formula; symmetry; system; functional; remark; result
Y2Th4GeSe12; P-31m; -; ML-r²SCAN+rVV10; -; bulk modulus 32.3 GPa
Lu2O5Zn2; Pca21; (010) slab; ML-GGA-PBEsol; -; E_surf 1.01 J m⁻²
ScAlTiO5; I23; -; ML-r²SCAN; -; m_h 2.80 m₀
Ca2PdSr5; C2221; -; ML-r²SCAN; -; free-carrier plasma frequency 1.96 eV
Al6InSb7; P63; substitutional Li on the Sb site; ML-r²SCAN with HSE06 band edges; further charges may be stable; trap level E_t − E_v (0/−) 0.48 eV
BiF6MgRb; P21; -; ML-r²SCAN+rVV10; -; effective mass of electrons 1.80 m₀
Ru7S16Si; Immm; (101) slab; an ML model of the study of adsorption in HSE06 (starting from r²SCAN+rVV10's structures); -; S adsorption energy (HSE06) -0.18 eV
O24SrTi4V6; R-3; -; ML-r²SCAN; -; shear elastic modulus 37.1 GPa
amorphous Ga52Ag48 oxide; -; -; ML-r²SCAN+rVV10; a learned potential made the glass; density ρ 6.25 g/cm^3
KScTe3Zn; Cmcm; (110) slab; ML-r²SCAN+rVV10; -; E_surf 0.43 J m⁻²
SrCu3B; P6/mmm; (10-12) surface; ML-r²SCAN; -; work function Φ 3.06 eV
GaAsSb (Sb content 56.25%)/In0.9375Ga0.0625As0.1875P0.8125 heterostructure, pseudomorphic on In0.625Al0.375As(001); -; -; ML-HSE06 + spin-orbit coupling; this method failed a lab check; valence band offset (GaAs0.4375Sb0.5625 relative to In0.9375Ga0.0625As0.1875P0.8125) 0.72 eV
AgGeLiS4Sr; I-4; -; ML-r²SCAN; -; ε_∞ 5.32
Cl6CrIn; C2; -; ML-r²SCAN+U+rVV10; -; m_h 4.2 m₀
amorphous Ge32Te50S18; -; -; ML-r²SCAN with HSE06's shift; "a learned potential made the glass; this method failed a lab check"; estimated Tauc gap energy E_T 0.66 eV
Cu5InKSn2; P3m1; -; ML-GGA-PBEsol; -; estimated bandgap energy 0.00 eV
Bi2Pt2Sr; P21/m; -; ML-r²SCAN+rVV10; -; estimated bandgap energy 0.00 eV
α-CdP2(100) covered by tetragonal InGaP2(100) [zincblende (110)]; -; -; ML-r²SCAN+rVV10 with HSE06 band edges; -; valence band offset (InGaP2 relative to CdP2) 0.16 eV
tetragonal WO3(001) on top of tetragonal MgAs4(100); -; -; ML-r²SCAN+rVV10; this method failed a lab check; ideal work of separation (W_sep) 0.69 J m⁻²
CrNi9Cu2; P63/mmc; (10-11) surface; ML-r²SCAN; -; E_surf 2.31 J m⁻²
Zn4Al2O7; P63/mmc; (10-10) surface; ML-r²SCAN; -; ionization potential (IP) 5.82 eV
AcTa2N3; Immm; neutral N vacancy, N-rich; ML-r²SCAN; -; ΔE_f 3.19 eV
FeO6PSr2; C2; -; ML-r²SCAN+U; -; effective mass of electrons 13.0 m₀
Ag2S3SeSiSr; P1; Si on the Sr site; ML-HSE; further charges may be stable; trap level E_t − E_v (0/−) 1.11 eV